monoclinic CsCO₂N₅ [C2/c, monoclinic] was studied in ML-r2SCAN, where its K_0 equals 14 GPa.